Estimates, from a fitted model

For each compound: ML-estimated Debye temperature Θ_D [K]; ML-estimated mean atomic volume [Å³]
DyAgAu$_4$ [F$\bar{4}$3m] | 184, 18.72
Cu$_5$Ge | 331, 12.28
Ce$_2$AlNi$_2$ | 235, 20.0
Ti$_4$Co$_4$Ge$_7$ | 450, 14.16
Ag6Te4W3S20 | 167, 23.4
ScAgSe2 | 216, 22.1
O$_2$Ca$_3$As$_3$ | 318, 20.7
CePRh | 271, 19.04
VSi$_2$Rh$_6$Pb$_3$C$_3$ | 253, 14.76
Ta$_{0.6}$Ru$_{1.4}$ | 351, 14.81
CoTe$_2$Pd$_2$ [P2$_1$/m] | 214, 18.44
MgSnSb$_2$ | 218, 33.6
LaGeRh | 231, 21.7
LaAu$_4$Sb$_{12}$ | 200, 26.6
Rb$_5$Co$_2$I$_8$Cl | 117, 41.8
PrRu₂B₂ | 341, 14.59